Surrogate-model predictions

Crystal & System & Functional & Pair binding energy at total charge +6 [eV] \\
\hline
monoclinic HfO2 & C_O-Co_i pair & ML-predicted HSE06 & -1.18 \\